Machine-learning estimates, not calculations

a Fe(110) (Im-3m)/RuAl2(111) (Fddd) junction was studied in surrogate r2SCAN+rVV10 (remark: this method failed a lab check: work of separation), where its W_sep equals 3.15 J m-2.
Within surrogate r2SCAN+rVV10, a RuO2(100) (P4_2/mnm)/ZrO2(111) (Fm-3m) junction (remark: this method failed a lab check: work of separation) is found to have a W_sep of 2.07 J m-2.
a MoP(10-11) (P-6m2)/Sr2Sn(001) (Pnma) junction was studied in surrogate r2SCAN+rVV10 (remark: this method failed a lab check: work of separation), where its W_sep equals 1.78 J m-2.
a HfSi(001) (Pnma)/BaTiSi3O9(0001) (P-6c2) junction was studied in surrogate r2SCAN+rVV10 (remark: this method failed a lab check: work of separation), where its W_sep equals 1.66 J m-2.